Y6Si2BiTe3 (space group C2/m), neutral Y vacancy, Y-rich
functional: ML-r²SCAN+rVV10
formation energy E_f: 3.60 eV